# Output of a DFT surrogate for real and hypothetical materials

ML-r²SCAN+rVV10 run on amorphous Zr oxynitride with 65% N (remark: a learned potential made the glass) finished: E-modulus = 153 GPa